{"formula": "ZnGa2O4 (zinc gallate)", "sg": "Fd-3m", "case": "vacant oxygen site", "xc": "ML-r2SCAN with HSE06 band edges", "remark": "further charges may be stable", "(+/0) thermodynamic transition level above the valence band edge [eV]": 3.0}